Estimated by a model fitted to DFT

The nearest-neighbour pair of substitutional C on the S site and the La-on-Zn substitution in cubic ZnS was studied in ML-HSE06, where its binding energy (positive if they attract) (C_S(-1) + La_Zn(+1) → C_S–La_Zn(0)) equals 1.06 eV.

Cr at an interstitial site adjacent to the Fe_i defect in wurtzite GaN was studied in ML-predicted HSE06 (remark: shallow levels aren't counted), where its thermodynamic charge transition level (+3/+2) from the valence band equals 0.95 eV.